Surrogate-model predictions

formula & method & remark & result \\
\hline
cubic YbIn(110) covered by tetragonal TiAl(101) & surrogate r²SCAN+rVV10 & - & separation work 2.36 J/m^2 \\
cubic ZnTe(100) covered by cubic Ca$_4$Al$_6$O$_{13}$(100) & surrogate r²SCAN+rVV10 & - & separation work 0.74 J/m^2 \\
cubic GaN(110) covered by TaN(10-11) [P-62m] & surrogate r²SCAN+rVV10 & this method failed a lab check: work of separation & separation work 2 J/m^2 \\
rhombohedral Pt$_3$Te$_4$(0001) covered by tetragonal MoO$_2$(001) & surrogate r²SCAN+rVV10 & - & separation work 0.94 J/m^2 \\
cubic CsBr(110) covered by cubic Ti$_2$C(111) & surrogate r²SCAN+rVV10 & this method failed a lab check: work of separation & separation work 0.71 J/m^2 \\
tetragonal InGaSb$_2$(001) [zincblende (100)] covered by cubic ThSe(100) & surrogate r²SCAN+rVV10 & this method failed a lab check: work of separation & separation work 1.23 J/m^2 \\
film of Ta(110) on Si-terminated A15-type V$_3$Si(111) & surrogate r²SCAN+rVV10 & this method has passed no lab check, and failed one on pairs that react & ideal work of separation (W$_{sep}$) 4.66 J/m^2 \\
TiO$_2$(101) [I4$_1$/amd] covered by cubic TmIn$_3$(110) & surrogate r²SCAN+rVV10 & this method failed a lab check: work of separation & separation work 1.4 J/m^2 \\
monoclinic Pd$_7$Se$_2$(001) covered by trigonal Sb$_2$Te(0001) & surrogate r²SCAN+rVV10 & - & separation work 1.55 J/m^2 \\
cubic ThRh$_3$(111) covered by cubic Pd$_3$Sn(111) & surrogate r²SCAN+rVV10 & - & separation work 3.68 J/m^2 \\
cubic LaSb(100) covered by trigonal Sc$_2$C(01-11) & surrogate r²SCAN+rVV10 & - & separation work 1.4 J/m^2 \\
P2/c InNbO4(010) on P4/nmm LaCuOSe(101) & surrogate r²SCAN+rVV10 & - & separation work 0.76 J/m^2 \\
film of Ga(010) on orthorhombic perovskite-type NaTaO$_3$(010) & surrogate r²SCAN+rVV10 & this method failed a lab check: a work of adhesion's change between two substrates & ideal work of separation (W$_{sep}$) 0.54 J/m^2 \\
rhombohedral Al$_6$Ge$_5$(11-20) covered by trigonal MgBr$_2$(0001) & surrogate r²SCAN+rVV10 & - & separation work 0.18 J/m^2 \\
cubic LiI(111) covered by orthorhombic BaSiO$_3$(001) & surrogate r²SCAN+rVV10 & - & separation work 0.71 J/m^2 \\
hexagonal Sc$_2$O$_2$S(0001) covered by cubic NdCd(111) & surrogate r²SCAN+rVV10 & this method failed a lab check: work of separation & separation work 1.04 J/m^2 \\